ML-r2SCAN+U+rVV10 gives Br2Cl4CrFeGa2 (R3m, #160) a hole eff. mass of 5.2 m_e.

ML-r2SCAN meta-GGA gives Mg3CaAu4 intermetallic (P4/mmm, #123) a bulk modulus B0 of 76 GPa.

an ML model of a learned potential gives LaSiYON glass (16.9 at.% La, 14.1 at.% Si, 9.2 at.% Y, 44.9 at.% O and 15 at.% N) a mass density of 5.04 g cm⁻³.

ML-HSE06 hybrid DFT gives silicon lanthanum aluminum oxide glass (Si0.64La0.31Al0.05O1.82) (remark: a learned potential made the glass) an estimated gap with tail states of 5.79 eV.

ML-r2SCAN+U predicts that Mo3O8P2 (P21/c, #14) (at a temperature of 300 K) has a lattice thermal conductivity κ_pure of isotopically pure material of 10.8 W m-1 K-1.

ML-r2SCAN+rVV10 predicts that Sr2SeS (P1) has a conduction-band effective mass of 0.46 m_e.

an ML model of the study of a defect (r2SCAN, against HSE06's band edges, with one trapped carrier's self-interaction removed) predicts that Sb_Ta in BaTa6O16 (barium tantalum oxide) (Amm2, #38) (remark: further charges may be stable) has a defect formation energy at mid-gap under the most favorable growth conditions of 0.10 eV.

ML-HSE06 hybrid DFT gives Rb2Ni3F8 (C2/m) an estimated energy gap of 5.92 eV.

ML-r2SCAN+rVV10 gives KNaTl2Se4 (potassium sodium thallium selenide) (P4/mcc, #124) a bulk modulus B0 of 26.8 GPa.

ML-r2SCAN meta-GGA gives the (110) facet of Ag2SSiTe3Zn (Pmn21, #31) a surface energy of 0.22 J m-2.

ML-r2SCAN+U gives ZnNiF4 (I41md) a modulus of rigidity of 40.8 GPa.

ML-r2SCAN meta-GGA gives SiYON glass (23.6 at.% Si, 16.4 at.% Y, 36 at.% O and 24 at.% N) (remark: a learned potential made the glass) a formation energy E_f of -2.50 eV atom⁻¹.

ML-r2SCAN meta-GGA gives Sr2CaTiF10 (Amm2) a modulus of rigidity of 30.5 GPa.

ML-r2SCAN meta-GGA predicts that the Zr3Si/amorphous SiO2 interface (remark: a learned potential made the glass) has a W_sep (unrelaxed) of 2.38 J m-2.

ML-r2SCAN meta-GGA predicts that Li6Mn15Ni4Si5 (Cmmm, #65) has an estimated energy gap of 0.00 eV.

ML-r2SCAN meta-GGA gives the (11-2) facet of AlO5SiY (P21/c, #14) an ionisation energy of 6.92 eV.

ML-r2SCAN+rVV10 gives silicon zinc tantalum gallium oxide glass (Si0.35Zn0.3Ta0.22Ga0.13O1.745) (remark: a learned potential made the glass) a ΔEf of -2.54 eV atom⁻¹.

ML-r2SCAN+rVV10 gives amorphous Ta56La17Zr15Ti12 oxide (remark: a learned potential made the glass) an elastic modulus of 97 GPa.

ML-r2SCAN+rVV10 with HSE06 band edges gives the RuO2(110)/1L-BiOCl junction (remark: this method failed a lab check) an n-type Schottky barrier height of 0.52 eV.

ML-r2SCAN meta-GGA gives boron niobium silicon oxide glass (B0.71Nb0.22Si0.07O1.755) (remark: a learned potential made the glass) a static relative permittivity of 6.43.

ML-r2SCAN meta-GGA predicts that Mg7GaSn8Ir intermetallic (Cc, #9) has a ΔHf of -0.12 eV atom⁻¹.

ML-r2SCAN+rVV10 predicts that silicon calcium aluminum oxide glass (Si0.69Ca0.22Al0.09O1.735) (remark: a learned potential made the glass) has a ΔEf of -3.09 eV atom⁻¹.

ML-r2SCAN+rVV10 predicts that Si0.792C0.208:H glass (23 at.% H, density 2.078 g/cm³) (remark: a learned potential made the glass) has an elastic modulus of 92 GPa.

ML-r2SCAN+rVV10 with HSE06 band edges gives BeAl2O4(101) covered by Mo(110) an n-type Schottky barrier height of 4.16 eV.